Surrogate-model predictions

ML-r²SCAN+rVV10 gives I-42m Cu2CdGeSe4(001) on F-43m CdS(100) a work of separation of 1.1 J/m^2.

ML-r²SCAN+rVV10 predicts that P213 PtAl(111) on P63/mmc Al5C3N(0001) (remark: this method failed a lab check: work of separation) has a work of separation of 1.8 J/m^2.

ML-r²SCAN+rVV10 gives P-3m1 Ta2C(10-10) on I4/mmm Ca4P2O(001) (remark: this method failed a lab check: work of separation) a work of separation of 2 J/m^2.

ML-r²SCAN+rVV10 gives Fm-3m Cu(100) covered by Pm-3m Sc3InN(100) a work of separation of 2.7 J/m^2.

ML-r²SCAN+rVV10 predicts that R-3c TeO3(01-12) covered by I4/mcm V5Si3(101) (remark: this method failed a lab check: work of separation) has a work of separation of 6.7 J/m^2.

ML-r²SCAN+rVV10 predicts that Fm-3m ZrC(100) covered by Fm-3m NbC(100) has a work of separation of 1.8 J/m^2.

ML-r²SCAN+rVV10 gives Pm-3n Mo3Si(111) on Fm-3m ZrO2(111) (remark: this method failed a lab check: work of separation) a work of separation of 2 J/m^2.

ML-r²SCAN+rVV10 gives I4/mmm Y2BiO2(103) covered by Im-3m Ta(110) a work of separation of 2.3 J/m^2.

ML-r²SCAN+rVV10 predicts that Fm-3m Ir(111) covered by Pm-3m CoAl(110) has a work of separation of 4.9 J/m^2.

ML-r²SCAN+rVV10 gives Fm-3m LiCl(100) covered by Fd-3m ZnAl2O4(100) a work of separation of 0.9 J/m^2.

ML-r²SCAN+rVV10 predicts that P-3m1 MgCl2(0001) covered by P6_3/mmc YCuO2(11-20) has a work of separation of 0.3 J/m^2.

ML-r²SCAN+rVV10 gives Fm-3m Cu(110) covered by Pnma PdGe(111) a work of separation of 2.6 J/m^2.